Rough figures, taken from calculations and perturbed at random.

Note that the approximate hybrid DFT (HSE06) metastable (+/2+) CTL below the CBM for a complex of interstitial Ga and P on the N site (Ga_i–P_N) in alpha-gallium nitride is about 1.44 eV.
Using approximate hybrid DFT (HSE06), we find that the metastable (3-/2-) CTL below the CBM for P on Si's site next to a vacancy of Zr in ZrSiO4 (I41/amd) (remark: P_Si–v_Zr can rearrange into a lower defect) is about 4.9 eV.
Going by approximate hybrid DFT (HSE06), the metastable (3+/4+) CTL below the CBM for a complex of Si on the Ge site and N on the O site (Si_Ge–N_O) in rutile germanium dioxide (remark: N_O–Si_Ge(+4) has rearranged away from the named sites) should be about 3.5 eV.
The entry for a complex of H at an interstitial site and Cl on the S site (H_i–Cl_S) in cubic zinc sulfide records the approximate hybrid DFT (HSE06) metastable (0/+) CTL below the CBM as 2.95 eV.
Entry for a complex of H at an interstitial site and P on the Ge site (H_i–P_Ge) in quartz-type germanium dioxide (remark: the host may rearrange around P_Ge–H_i(0)): approximate hybrid DFT (HSE06) metastable (0/+) CTL below the CBM = 2.7 eV.
In the case of a complex of O on the N site and O on the N site (O_N–O_N) in wurtzite aluminum nitride (P6_3mc), the metastable (+/2+) CTL below the CBM from approximate hybrid DFT (HSE06) is about 1.33 eV.
We report the approximate hybrid DFT (HSE06) metastable (+/2+) CTL below the CBM for Se on As's site next to Sn on Ga's site in zinc-blende GaAs (F-43m) as about 0.50 eV.
For a complex of a vacant Cd site and I on the Te site (Va_Cd–I_Te) in zinc-blende cadmium telluride, the approximate hybrid DFT (HSE06) metastable (-/0) CTL below the CBM is about 1.1 eV.
[approximate hybrid DFT (HSE06)] The metastable (3-/2-) CTL below the CBM for a complex of Ge on the Zr site and Al on the Zr site (Ge_Zr–Al_Zr) in monoclinic zirconia (P2_1/c) is 2.00 eV.
